crystal, symmetry, case, method, remark, result
Zr2Ti2C3, #55, -, ML-GGA-PBEsol, -, predicted band gap 0.00 eV
InAsP (P fraction 0.25)/In0.25Al0.1875Ga0.5625As heterojunction (substrate: InP(001)), -, -, ML-HSE06 + spin-orbit coupling, this method failed a lab check, electron barrier from the first layer into the second 0.33 eV
SrZr2N3, P63/mmc, -, ML-r²SCAN, -, formation energy -1.68 eV/atom
SrZn2F6, #162, -, ML-r²SCAN, without LO-TO splitting, highest zone-center phonon frequency 444 cm-1
a-Y0.6Al0.4O1.5 on 1L-WS2, -, -, ML-r2SCAN with hybrid band edges, a learned potential made the glass; this method failed a lab check, electron barrier 2.89 eV
Mg5Pt4Ti, #123, -, ML-r²SCAN, -, plasma frequency 4.43 eV
RbK5Se3, P4/nbm, -, ML-r²SCAN, -, shear modulus 8.2 GPa
bilayer SeO2, -, -, ML-r2SCAN+rVV10, this method failed a lab check, work of separation 0.340 J/m²
Ca2SnO4, #62, -, ML-PBE0, -, static dielectric constant 8.3
Al, P63/mmc, dilute Au solute, ML-r²SCAN, -, heat of solution from its element -0.35 eV
Mg16CoSi31, #42, -, ML-r²SCAN, -, bulk modulus 76 GPa
PrClF2, #11, "(001) surface, from the bulk band edges", ML-HSE, 4f levels left out, ionization energy 9.19 eV
Lu25.9Si17.3O23.9N33 glass, -, -, ML-r2SCAN with HSE06's shift, a learned potential made the glass; this method failed a lab check, predicted Tauc gap 3.81 eV
bilayer Ga, -, -, ML-r2SCAN+rVV10, this method failed a lab check, work of separation 0.362 J/m²
ScGaSeO6, #102, -, ML-HSE, -, predicted band gap 2.93 eV
Pb2B2O5, P1, -, ML-r²SCAN, without LO-TO splitting, highest zone-center phonon frequency 1337 cm-1
Pt(111) on S-ended Ti2SC(0001) (211 MAX structure), -, -, ML-r2SCAN+rVV10, this method failed a lab check, work of separation 1.95 J/m²
ReSi on H-terminated diamond(110), -, -, ML-r²SCAN, -, interface energy 1.17 J/m²
ZrN (100)/1L-MoSi2N4, -, -, ML-r2SCAN+rVV10 with HSE06 band edges, this method failed a lab check, electron barrier -0.14 eV
PbTi0.25Ge0.75O3/KTaO3 heterojunction (substrate: BaTi0.25Ge0.75O3(001)), -, -, an ML model of a dielectric-dependent hybrid + spin-orbit coupling, this method failed a lab check, hole barrier from the first layer into the second 1.02 eV
MgMn2Ge6As4Rh6, Pmm2, -, ML-r²SCAN, -, plasma frequency 2.66 eV
Y3Pt3Sb4, #220, Sb_i center, ML-HSE, further charges may be stable, transition level above valence band (+1/0) 0.83 eV
Sr3P2O8 (01-12) covered by HfGeO4 (112), -, -, ML-r2SCAN+rVV10, this method failed a lab check, work of separation 1.52 J/m²
Pm-3m YMg(111) on I-42d SiO2(110), -, -, ML-r2SCAN+rVV10, this method failed a lab check, work of separation 2.67 J/m²
ErNiCu, #74, (001) surface, ML-r²SCAN, -, surface energy 1.54 J/m2
Ni4AgHg3, Cmmm, (101) surface, ML-r²SCAN, -, work function 4.45 eV
K3Ac(BO3)2, #164, -, ML-HSE, -, formation energy -2.49 eV/atom
PbZr0.25Ti0.75O3/Ba0.5Pb0.5TiO3 on NdScO3(001), -, -, an ML model of a dielectric-dependent hybrid + spin-orbit coupling, this method failed a lab check, hole barrier from the first layer into the second 0.16 eV
Na2Mg2CaH6, #62, "(100) surface, from the bulk band edges", ML-r²SCAN, -, ionization energy 3.67 eV
Ca2Ta2O7 (110)/RbHoSe2 (10-14), -, -, ML-r2SCAN+rVV10 with HSE06 band edges, 4f levels left out, valence offset (film less substrate) -1.51 eV
PbVO4, #109, at 300 K, ML-r2SCAN+U, -, isotopically pure lattice thermal conductivity 2.92 W/(m K)
"scandium-carbon-hydrogen glass (12 at.% Sc, 68 at.% C and 20 at.% H, 2.495 g/cm3)", -, -, ML-r2SCAN+rVV10, a learned potential made the glass, formation energy 0.16 eV/atom